Estimated by a model fitted to DFT

Within ML-predicted HSE06, the 1NN complex of the Co_i defect with the Al-on-C substitution in C (space group Fd-3m) is found to have a charge-neutral pair binding energy of 4.65 eV.
Within ML-predicted HSE06, a Cr interstitial next to an extra, interstitial H atom in zinc-blende GaAs (space group F-43m) is found to have a binding energy, neutral complex from neutral partners of 1.73 eV.
F on O's site next to Fe on Mg's site in rock-salt MgO was studied in ML-estimated HSE06, where its binding energy with the Fermi level at the conduction band's bottom equals 1.01 eV.
Within ML-HSE06, a defect pair of an interstitial vanadium atom and As incorporated on the Si sublattice in 4H-SiC (space group No. 186) is found to have a binding energy of the complex (E_F at the VBM, positive means attraction) of -1.48 eV.
In migration by the interstitial mechanism in GeO2 (space group P42/mnm) (rutile, charge +1) was studied in ML-estimated r2SCAN, where its migration barrier equals 0.67 eV.
The 1NN complex of interstitial Si with a single Si interstitial in SiGe, ordered as zinc blende (the real alloy is random) was studied in surrogate HSE06 (remark: shallow levels aren't counted), where its E(+2/0) − E_VBM equals 0.32 eV.
Ag occupying one Zr site in the first coordination shell of substitutional B on the Zr site in monoclinic ZrO2 was studied in surrogate HSE06 (remark: shallow levels aren't counted), where its transition level above valence band (-3/-4) equals 2.27 eV.
Within estimated r2SCAN, Cr(i) carrying total charge +2 in InGaAs2 (space group P-4m2) (ordered zinc-blende) is found to have an activation energy for migration of 0.61 eV.
Within ML-predicted HSE06, P migration by the interstitial mechanism in SiO2 (space group P3221) (α-quartz, charge +5) is found to have a hopping barrier for long-range diffusion of 1.92 eV.
P on N's site next to Ti on Si's site in β-Si3N4 was studied in ML-HSE06, where its binding energy for all-neutral constituents equals 0.15 eV.
Within ML-HSE06, In replacing a B atom next to an extra, interstitial Fe atom in bulk hexagonal BN is found to have a pair binding energy (In_B(-2) + Fe_i(0) → In_B–Fe_i(-2)) of 1.83 eV.
The N_O-Sc_Hf complex in polar orthorhombic HfO2 was studied in estimated HSE06, where its pair binding energy for a Fermi level at the host's own trapped hole's level equals 0.59 eV.
Within ML-predicted HSE06, Ag at a site normally held by Si and an interstitial O atom side by side in diamond cubic Si (space group Fd-3m) (remark: shallow levels aren't counted) is found to have a position of the +1/0 level above the VBM of 0.3 eV.
The first-neighbour pair formed by Ga at a site normally held by Zn and an empty Te lattice site in zinc-blende ZnTe was studied in ML-HSE06 (remark: shallow levels aren't counted), where its location of ε(+3/+1) above the valence band edge equals 0.48 eV.
Interstitial Ta carrying total charge +3 in InGaZnO4 (ordered crystalline) was studied in ML-r2SCAN, where its migration enthalpy equals 1.17 eV.
Within ML-HSE06 hybrid DFT, interstitial Mn next to interstitial vanadium (V, which isn't a vacancy) in zinc-blende GaP (space group F-43m) is found to have a binding energy of the complex for Mnᵢ⁰ + vanadiumᵢ⁺ ⇌ (Mnᵢ–vanadiumᵢ)⁺ (isolated defects minus complex) of 0.8 eV.
Within ML-estimated HSE06, a nearest-neighbor pair of substitutional Sr on the Al sublattice and a N_O substitution in theta-Al2O3 is found to have an energy released by the reaction N_O(+2) + Sr_Al(+1) → N_O–Sr_Al(+3) of 2.37 eV.
Mn in interstitial configuration in the 0 charge state in GaN (wurtzite) was studied in ML-estimated r2SCAN, where its migration barrier equals 0.98 eV.
Ta atom at an interstitial site in the +2 charge state in SnO2 (space group P42/mnm) (rutile) was studied in ML-estimated r2SCAN, where its migration barrier equals 1.46 eV.
Cu atom at an interstitial site with charge +1 in bulk 2H-WSe2 was studied in ML-estimated HSE06, where its rate-limiting migration barrier equals 0.6 eV.
A single F atom replacing O paired with one Mn atom in place of a host Zn atom at nearest-neighbour distance in zincite (ZnO) was studied in ML-predicted HSE06, where its fixed-charge binding energy (q = +1) equals 0.13 eV.
Within surrogate HSE06, the nearest-neighbour pair of an extra K atom between lattice sites and Si occupying one Mo site in bulk 2H-MoS2 is found to have a binding energy (attraction positive) for Si_Mo(-1) + K_i(+1) → Si_Mo–K_i(0) of 0.66 eV.
Within ML-predicted HSE06, a complex of the Br-on-O substitution and a vacant La site at nearest-neighbour separation in A-type La2O3 is found to have an energy lowering upon pairing, Br_O(-1) + v_La(-3) → Br_O–v_La(-4) of 0.99 eV.
Within estimated HSE06, a Cu atom occupying a Zr site paired with Hf in place of one O atom in HfZrO4 (space group Pc) (an ordered alloy) is found to have a binding energy (positive if they attract) (between neutral defects) of 8.71 eV.
Within ML-r2SCAN, diffusing Cu interstitials in the +2 charge state in Y2O3 (bixbyite) is found to have a migration barrier of 0.93 eV.
Within estimated HSE06, Cl_O bound to a nearest-neighbour O vacancy, q = +1 in ZrSiO4 (zircon-type) is found to have a hopping barrier for long-range diffusion of 4.28 eV.
The Si_Al substitutional defect in the first coordination shell of interstitial Cu in zinc-blende AlAs was studied in ML-HSE06 (remark: shallow levels aren't counted), where its +2/0 level relative to the VBM equals 1.4 eV.
S at a site normally held by F adjacent to substitutional Al on the Ca site in CaF2 (space group Fm-3m) was studied in ML-estimated HSE06, where its binding energy (positive if they attract) (between neutral defects) equals 5.9 eV.
Within estimated r2SCAN, the Ba_Zn–V_Zn complex [-2] in zinc-blende ZnS is found to have a hopping barrier for long-range diffusion of 1.81 eV.
Within ML-estimated HSE06, the Sc_In-Cl_i pair in bixbyite In2O3 is found to have a binding energy of the +1 complex of 0.36 eV.
Vacancy-mediated I_Al (V_Al partner) in fcc Al was studied in surrogate r2SCAN, where its migration energy equals 1.07 eV.
The La-on-Ga substitution next to substitutional Ti on the Ga site in beta-Ga2O3 (space group C2/m) was studied in ML-predicted HSE06, where its E_B (neutral) equals 0.05 eV.